Machine-learning estimates, not calculations

Pnnm CuSe2(010) on Pm-3m MgPd(100); surrogate r²SCAN+rVV10; work of separation 2.15 J/m²
I-42d CuAlSe2(110) on I4/mmm BaO2(001); surrogate r²SCAN+rVV10; work of separation 0.85 J/m²
TiAl3 (001) on Pb (110); surrogate r²SCAN+rVV10; work of separation 1.74 J/m²
GdAlO3 (001) on RbI (110); surrogate r²SCAN+rVV10; work of separation 0.37 J/m²
Pd3Sn (111) on CuBr (110); surrogate r²SCAN+rVV10 (remark: this method failed a lab check: work of separation); work of separation 0.88 J/m²
Ti5Si3 (0001) on SnSb2Te4 (0001); surrogate r²SCAN+rVV10 (remark: this method failed a lab check: work of separation); work of separation 2.16 J/m²
NbAs (001) on MgAg (111); surrogate r²SCAN+rVV10; work of separation 3.04 J/m²
Nb3Au (110) on KLaS2 (10-14); surrogate r²SCAN+rVV10 (remark: this method failed a lab check: work of separation); work of separation 1.51 J/m²
Fm-3m RbBr(100) on Pmc21 InGaN2(010) [wurtzite (10-10)]; surrogate r²SCAN+rVV10; work of separation 0.45 J/m²
MoSi2 (001) on Rb2S5 (001); surrogate r²SCAN+rVV10 (remark: this method failed a lab check: work of separation); work of separation 1.1 J/m²
R-3m PtCoO2(0001) on I-42d CuInSe2(101); surrogate r²SCAN+rVV10 (remark: this method failed a lab check: work of separation); work of separation 3.06 J/m²
BiTi8O7 (010) on SrPd2 (100); surrogate r²SCAN+rVV10; work of separation 1.94 J/m²
CuS (0001) on CdF2 (111); surrogate r²SCAN+rVV10 (remark: this method failed a lab check: work of separation); work of separation 0.78 J/m²
bcc W (111) on tetragonal YSi2 (001); surrogate r²SCAN+rVV10; work of separation 4.27 J/m²
SrTiN2 (001) on LiOH (001); surrogate r²SCAN+rVV10; work of separation 0.77 J/m²
P4/mmm MnPd(101) on Immm LiC(112); surrogate r²SCAN+rVV10 (remark: this method failed a lab check: work of separation); work of separation 1.29 J/m²
TiTc (100) on LiH (100); surrogate r²SCAN+rVV10 (remark: this method failed a lab check: work of separation); work of separation 1.45 J/m²
1T'-MoTe2 (001) on NdPO4 (001); surrogate r²SCAN+rVV10 (remark: this method failed a lab check: work of separation); work of separation 0.3 J/m²
Ti2InN (0001) on ThN (100); surrogate r²SCAN+rVV10; work of separation 2.39 J/m²
BaAg2 (011) on Nb5Si3 (101); surrogate r²SCAN+rVV10; work of separation 1.76 J/m²
MgAl2C2 (0001) on Bi2O2Te (101); surrogate r²SCAN+rVV10; work of separation 0.92 J/m²
PrB6 (111) on FeCo (110); surrogate r²SCAN+rVV10; work of separation 2.99 J/m²
SmRh (100) on Ta4N5 (100); surrogate r²SCAN+rVV10; work of separation 3.56 J/m²
NiB (111) on RuB2 (001); surrogate r²SCAN+rVV10; work of separation 3.18 J/m²
WB2 (0001) on Cu3Ge (001); surrogate r²SCAN+rVV10; work of separation 4 J/m²
W2C (101) on Mg2SiO4 (100); surrogate r²SCAN+rVV10 (remark: this method failed a lab check: work of separation); work of separation 1.8 J/m²
RbHoO2 (0001) on OsP2 (001); surrogate r²SCAN+rVV10; work of separation 0.48 J/m²
MgPd (100) on CuBS2 (101); surrogate r²SCAN+rVV10 (remark: this method failed a lab check: work of separation); work of separation 1.78 J/m²
BiNbO4 (010) on K3As (0001); surrogate r²SCAN+rVV10; work of separation 1.46 J/m²
P63/mmc Re(10-11) on P-6m2 MoC(11-20); surrogate r²SCAN+rVV10; work of separation 6.08 J/m²
cubic GeTe (100) on CaH2 (001); surrogate r²SCAN+rVV10; work of separation 0.55 J/m²
I-42d AgGaS2(101) on R-3m SrCN2(11-20); surrogate r²SCAN+rVV10; work of separation 0.92 J/m²